# Output of a DFT surrogate for real and hypothetical materials (not simulated directly)

[ML-r²SCAN+rVV10] KSbTe2 (space group P63/mmc), neutral Te vacancy, Te-rich: E_f = 1.97 eV
[ML-DFT (r2SCAN)] scandium aluminum oxide (ScAl3O6) (space group C2/c, #15), neutral v_{O}, in the oxygen-rich limit: E_f = 6.67 eV
[ML-DFT (r2SCAN)] calcium ruthenium tantalum oxide (Ca2RuTaO6) (space group P21/c, #14), neutral v_{O}, in the oxygen-rich limit: E_f = 4.95 eV
[ML-DFT (r2SCAN)] CrGaTeO6 (space group P42nm, #102), neutral v_{O}, in the oxygen-rich limit: E_f = 3.28 eV